Estimated by a model fitted to DFT

According to ML-r²SCAN+rVV10, a SiO<sub>2</sub>(101) (P4<sub>1</sub>2<sub>1</sub>2)/chalcopyrite CuBS<sub>2</sub>(103) stack has a work of separation of 1.93 J/m². According to ML-r²SCAN+rVV10, a bcc Ta(100)/tetragonal Nb<sub>4</sub>O<sub>5</sub>(101) stack has a work of separation of 3.24 J/m². According to ML-r²SCAN+rVV10, a cubic V<sub>3</sub>Sn(110)/trigonal TiTe<sub>2</sub>(0001) stack has a work of separation of 2.35 J/m². According to ML-r²SCAN+rVV10, a rhombohedral CuAlO<sub>2</sub>(01-12)/cubic TiNiSn(110) stack has a work of separation of 1.76 J/m². According to ML-r²SCAN+rVV10, Pm-3m Ti3InN(100) on P4/mmm MnPd(001) has a work of separation of 4.39 J/m². According to ML-r²SCAN+rVV10, a hexagonal TaSi<sub>2</sub>(0001)/hexagonal NbN(10-10) stack has a work of separation of 2.84 J/m². According to ML-r²SCAN+rVV10, a rhombohedral KLaO<sub>2</sub>(10-14)/cubic ScPdSb(110) stack has a work of separation of 1.03 J/m². According to ML-r²SCAN+rVV10, a trigonal Pd<sub>3</sub>P<sub>2</sub>S<sub>8</sub>(0001)/rhombohedral InSe(0001) stack has a work of separation of 0.13 J/m². According to ML-r²SCAN+rVV10, a rhombohedral SrSn<sub>2</sub>As<sub>2</sub>(0001)/δ-Ni<sub>2</sub>Si(001) stack has a work of separation of 1.59 J/m². At the ML-r²SCAN+rVV10 level, P42/mnm MoO2(100) on P42/mnm FeF2(101) (remark: this method failed a lab check: work of separation) shows a work of separation of 1.66 J/m². According to ML-r²SCAN+rVV10, a B2 TbMg(110)/monoclinic Ba<sub>2</sub>ZnO<sub>3</sub>(001) stack (remark: this method failed a lab check: work of separation) has a work of separation of 1.17 J/m². At the ML-r²SCAN+rVV10 level, an orthorhombic V<sub>3</sub>B<sub>4</sub>(110)/cubic RbH(100) stack (remark: this method failed a lab check: work of separation) shows a work of separation of 0.98 J/m².